{"compound": "ZnTe/InAsSb (Sb fraction 0.125) heterostructure on a (110) MgS substrate", "method": "ML-HSE06 + spin-orbit coupling", "remark": "this method failed a lab check", "CBO (InAs₀.₈₇₅Sb₀.₁₂₅ − ZnTe) [eV]": -1.15}
{"compound": "InGaP (In fraction 0.5)/AlGaAs (Al fraction 0.6875) heterostructure on a (001) Al₀.₆₈₇₅Ga₀.₃₁₂₅As substrate", "method": "ML-HSE06 + spin-orbit coupling", "remark": "this method failed a lab check", "CBO (Al₀.₆₈₇₅Ga₀.₃₁₂₅As − In₀.₅Ga₀.₅P) [eV]": 0.13}
{"compound": "In0.5Ga0.5As/InAs on GaAs(110)", "method": "ML-HSE06 + spin-orbit coupling", "remark": "this method failed a lab check", "CBO (InAs − In₀.₅Ga₀.₅As) [eV]": -0.27}
{"compound": "GaN/InGaN (In fraction 0.0625) heterostructure on a (0001) Al₀.₆₈₇₅Ga₀.₃₁₂₅N substrate", "method": "ML-HSE06 + spin-orbit coupling", "remark": "this method failed a lab check", "CBO (In₀.₀₆₂₅Ga₀.₉₃₇₅N − GaN) [eV]": -0.20}
{"compound": "In₀.₆₂₅Ga₀.₃₇₅As₀.₃₇₅P₀.₆₂₅/InGaAs (In fraction 0.4375) heterostructure on a (001) ZnSe substrate", "method": "ML-HSE06 + spin-orbit coupling", "remark": "this method failed a lab check", "CBO (In₀.₄₃₇₅Ga₀.₅₆₂₅As − In₀.₆₂₅Ga₀.₃₇₅As₀.₃₇₅P₀.₆₂₅) [eV]": -0.18}
{"compound": "In0.125Al0.125Ga0.75As/Al0.125Ga0.875As0.9375Sb0.0625 on GaAs(001)", "method": "ML-HSE06 + spin-orbit coupling", "remark": "this method failed a lab check", "CBO (Al₀.₁₂₅Ga₀.₈₇₅As₀.₉₃₇₅Sb₀.₀₆₂₅ − In₀.₁₂₅Al₀.₁₂₅Ga₀.₇₅As) [eV]": 0.09}
{"compound": "Si0.21875Ge0.78125/GaAs0.375Sb0.625 on Si0.84Ge0.16(001)", "method": "ML-HSE06 + spin-orbit coupling", "remark": "this method failed a lab check", "CBO (GaAs₀.₃₇₅Sb₀.₆₂₅ − Si₀.₂₁₈₇₅Ge₀.₇₈₁₂₅) [eV]": 0.07}
{"compound": "CdZnO (Cd fraction 0.125)/MgZnO (Mg fraction 0.0625) heterostructure on a (101̄0) ZnO substrate", "method": "ML-HSE06 + spin-orbit coupling", "remark": "this method failed a lab check", "CBO (Mg₀.₀₆₂₅Zn₀.₉₃₇₅O − Cd₀.₁₂₅Zn₀.₈₇₅O) [eV]": 0.37}
{"compound": "SiGe (Ge fraction 0.375)/In₀.₃₁₂₅Al₀.₆₈₇₅As₀.₈₇₅P₀.₁₂₅ heterostructure on a (001) GaAs substrate", "method": "ML-HSE06 + spin-orbit coupling", "remark": "this method failed a lab check", "CBO (In₀.₃₁₂₅Al₀.₆₈₇₅As₀.₈₇₅P₀.₁₂₅ − Si₀.₆₂₅Ge₀.₃₇₅) [eV]": 0.46}
{"compound": "AlGaAs (Al fraction 0.5)/In₀.₅Al₀.₅As₀.₃₁₂₅P₀.₆₈₇₅ heterostructure on a (001) InP substrate", "method": "ML-HSE06 + spin-orbit coupling", "remark": "this method failed a lab check", "CBO (In₀.₅Al₀.₅As₀.₃₁₂₅P₀.₆₈₇₅ − Al₀.₅Ga₀.₅As) [eV]": 0.02}
{"compound": "GaAsSb (Sb fraction 0.625)/InAlAs (In fraction 0.3125) heterostructure on a (001) In₀.₅₆₂₅Ga₀.₄₃₇₅As substrate", "method": "ML-HSE06 + spin-orbit coupling", "remark": "this method failed a lab check", "CBO (In₀.₃₁₂₅Al₀.₆₈₇₅As − GaAs₀.₃₇₅Sb₀.₆₂₅) [eV]": 0.23}
{"compound": "GaAsSb (Sb fraction 0.5625)/Zn₀.₆₂₅Mg₀.₃₇₅Se₀.₁₈₇₅Te₀.₈₁₂₅ heterostructure on a (110) MgS₀.₁₈₇₅Se₀.₈₁₂₅ substrate", "method": "ML-HSE06 + spin-orbit coupling", "remark": "this method failed a lab check", "CBO (Zn₀.₆₂₅Mg₀.₃₇₅Se₀.₁₈₇₅Te₀.₈₁₂₅ − GaAs₀.₄₃₇₅Sb₀.₅₆₂₅) [eV]": 0.66}
{"compound": "InGaAs (In fraction 0.4375)/In₀.₅Ga₀.₅As₀.₅P₀.₅ heterostructure on a (001) InP substrate", "method": "ML-HSE06 + spin-orbit coupling", "remark": "this method failed a lab check", "CBO (In₀.₅Ga₀.₅As₀.₅P₀.₅ − In₀.₄₃₇₅Ga₀.₅₆₂₅As) [eV]": 0.24}
{"compound": "AlAsSb (Sb fraction 0.4375)/In₀.₂₅Al₀.₇₅As₀.₂₅Sb₀.₇₅ heterostructure on a (001) GaAs substrate", "method": "ML-HSE06 + spin-orbit coupling", "remark": "this method failed a lab check", "CBO (In₀.₂₅Al₀.₇₅As₀.₂₅Sb₀.₇₅ − AlAs₀.₅₆₂₅Sb₀.₄₃₇₅) [eV]": -0.04}
{"compound": "InGaAs (In fraction 0.25)/AlGaP (Al fraction 0.5) heterostructure on a (001) GaP substrate", "method": "ML-HSE06 + spin-orbit coupling", "remark": "this method failed a lab check", "CBO (Al₀.₅Ga₀.₅P − In₀.₂₅Ga₀.₇₅As) [eV]": 0.06}
{"compound": "SiGe (Ge fraction 0.15625)/In₀.₀₆₂₅Al₀.₄₃₇₅Ga₀.₅As heterostructure on a (001) Si₀.₅Ge₀.₅ substrate", "method": "ML-HSE06 + spin-orbit coupling", "remark": "this method failed a lab check", "CBO (In₀.₀₆₂₅Al₀.₄₃₇₅Ga₀.₅As − Si₀.₈₄₃₇₅Ge₀.₁₅₆₂₅) [eV]": 0.61}
{"compound": "SiGe (Ge fraction 0.78125)/ZnMgS (Zn fraction 0.1875) heterostructure on a (001) Si₀.₂₅Ge₀.₇₅ substrate", "method": "ML-HSE06 + spin-orbit coupling", "remark": "this method failed a lab check", "CBO (Zn₀.₁₈₇₅Mg₀.₈₁₂₅S − Si₀.₂₁₈₇₅Ge₀.₇₈₁₂₅) [eV]": 0.29}
{"compound": "InAlAs (In fraction 0.1875)/Al₀.₉₃₇₅Ga₀.₀₆₂₅As₀.₃₁₂₅Sb₀.₆₈₇₅ heterostructure on a (110) InP substrate", "method": "ML-HSE06 + spin-orbit coupling", "remark": "this method failed a lab check", "CBO (Al₀.₉₃₇₅Ga₀.₀₆₂₅As₀.₃₁₂₅Sb₀.₆₈₇₅ − In₀.₁₈₇₅Al₀.₈₁₂₅As) [eV]": 0.01}
{"compound": "GaAsP (P fraction 0.1875)/Ge heterostructure on a (001) GaAs₀.₈₁₂₅P₀.₁₈₇₅ substrate", "method": "ML-HSE06 + spin-orbit coupling", "remark": "this method failed a lab check", "CBO (Ge − GaAs₀.₈₁₂₅P₀.₁₈₇₅) [eV]": -0.10}
{"compound": "In₀.₅Al₀.₃₇₅Ga₀.₁₂₅As/Cd₀.₅Mg₀.₅Se₀.₆₈₇₅Te₀.₃₁₂₅ heterostructure on a (001) AlP₀.₁₂₅Sb₀.₈₇₅ substrate", "method": "ML-HSE06 + spin-orbit coupling", "remark": "this method failed a lab check", "CBO (Cd₀.₅Mg₀.₅Se₀.₆₈₇₅Te₀.₃₁₂₅ − In₀.₅Al₀.₃₇₅Ga₀.₁₂₅As) [eV]": 0.36}
{"compound": "Al₀.₅₆₂₅Ga₀.₄₃₇₅As₀.₆₂₅P₀.₃₇₅/GaAsP (P fraction 0.4375) heterostructure on a (110) AlAs₀.₇₅P₀.₂₅ substrate", "method": "ML-HSE06 + spin-orbit coupling", "remark": "this method failed a lab check", "CBO (GaAs₀.₅₆₂₅P₀.₄₃₇₅ − Al₀.₅₆₂₅Ga₀.₄₃₇₅As₀.₆₂₅P₀.₃₇₅) [eV]": 0.04}
{"compound": "In₀.₆₂₅Al₀.₁₈₇₅Ga₀.₁₈₇₅As/ZnTe₀.₅O₀.₅ heterostructure on a (001) Al₀.₁₂₅Ga₀.₈₇₅As substrate", "method": "ML-HSE06 + spin-orbit coupling", "remark": "this method failed a lab check", "CBO (ZnTe₀.₅O₀.₅ − In₀.₆₂₅Al₀.₁₈₇₅Ga₀.₁₈₇₅As) [eV]": 0.58}
{"compound": "AlAsP (P fraction 0.8125)/In₀.₅₆₂₅Ga₀.₄₃₇₅As₀.₆₂₅P₀.₃₇₅ heterostructure on a (001) GaP substrate", "method": "ML-HSE06 + spin-orbit coupling", "remark": "this method failed a lab check", "CBO (In₀.₅₆₂₅Ga₀.₄₃₇₅As₀.₆₂₅P₀.₃₇₅ − AlAs₀.₁₈₇₅P₀.₈₁₂₅) [eV]": 0.13}
{"compound": "Cd0.75Mg0.25Se/GaAs0.125Sb0.875 on ZnTe(001)", "method": "ML-HSE06 + spin-orbit coupling", "remark": "this method failed a lab check", "CBO (GaAs₀.₁₂₅Sb₀.₈₇₅ − Cd₀.₇₅Mg₀.₂₅Se) [eV]": 0.31}
{"compound": "In0.5625Ga0.4375As0.125Sb0.875/In0.125Al0.875As0.5Sb0.5 on AlAs0.25Sb0.75(110)", "method": "ML-HSE06 + spin-orbit coupling", "remark": "this method failed a lab check", "CBO (In₀.₁₂₅Al₀.₈₇₅As₀.₅Sb₀.₅ − In₀.₅₆₂₅Ga₀.₄₃₇₅As₀.₁₂₅Sb₀.₈₇₅) [eV]": 0.50}
{"compound": "In₀.₃₁₂₅Ga₀.₆₈₇₅As₀.₃₇₅Sb₀.₆₂₅/InAsP (P fraction 0.5) heterostructure on a (110) GaSb substrate", "method": "ML-HSE06 + spin-orbit coupling", "remark": "this method failed a lab check", "CBO (InAs₀.₅P₀.₅ − In₀.₃₁₂₅Ga₀.₆₈₇₅As₀.₃₇₅Sb₀.₆₂₅) [eV]": -0.31}
{"compound": "GaAsSb (Sb fraction 0.125)/In₀.₅Al₀.₅As₀.₇₅P₀.₂₅ heterostructure on a (001) In₀.₄₃₇₅Ga₀.₅₆₂₅As substrate", "method": "ML-HSE06 + spin-orbit coupling", "remark": "this method failed a lab check", "CBO (In₀.₅Al₀.₅As₀.₇₅P₀.₂₅ − GaAs₀.₈₇₅Sb₀.₁₂₅) [eV]": 0.40}
{"compound": "InGaAs (In fraction 0.625)/In₀.₃₇₅Al₀.₄₃₇₅Ga₀.₁₈₇₅P heterostructure on a (001) GaAs substrate", "method": "ML-HSE06 + spin-orbit coupling", "remark": "this method failed a lab check", "CBO (In₀.₃₇₅Al₀.₄₃₇₅Ga₀.₁₈₇₅P − In₀.₆₂₅Ga₀.₃₇₅As) [eV]": 0.61}
{"compound": "SiGe (Ge fraction 0.75)/MgSTe (Te fraction 0.4375) heterostructure on a (110) GaAs substrate", "method": "ML-HSE06 + spin-orbit coupling", "remark": "this method failed a lab check", "CBO (MgS₀.₅₆₂₅Te₀.₄₃₇₅ − Si₀.₂₅Ge₀.₇₅) [eV]": 0.29}
{"compound": "InGaAs (In fraction 0.125)/GaAsP (P fraction 0.8125) heterostructure on a (110) InP substrate", "method": "ML-HSE06 + spin-orbit coupling", "remark": "this method failed a lab check", "CBO (GaAs₀.₁₈₇₅P₀.₈₁₂₅ − In₀.₁₂₅Ga₀.₈₇₅As) [eV]": 0.26}
{"compound": "ZnSTe (Te fraction 0.8125)/In₀.₈₇₅Al₀.₁₂₅As₀.₆₈₇₅P₀.₃₁₂₅ heterostructure on a (110) InAs₀.₄₃₇₅P₀.₅₆₂₅ substrate", "method": "ML-HSE06 + spin-orbit coupling", "remark": "this method failed a lab check", "CBO (In₀.₈₇₅Al₀.₁₂₅As₀.₆₈₇₅P₀.₃₁₂₅ − ZnS₀.₁₈₇₅Te₀.₈₁₂₅) [eV]": -0.93}
{"compound": "AlGaP (Al fraction 0.1875)/Al₀.₃₁₂₅Ga₀.₆₈₇₅As₀.₅P₀.₅ heterostructure on a (110) GaP substrate", "method": "ML-HSE06 + spin-orbit coupling", "remark": "this method failed a lab check", "CBO (Al₀.₃₁₂₅Ga₀.₆₈₇₅As₀.₅P₀.₅ − Al₀.₁₈₇₅Ga₀.₈₁₂₅P) [eV]": -0.19}